Surrogate-model predictions for possibly hypothetical materials (not calculations):

When a neutral V_{Zn} center in Ru₃SnCu₂ZnSe₅S₅ (#1) (Zn-rich growth conditions) is calculated with ML-DFT (r2SCAN), the E_form is 2.25 eV.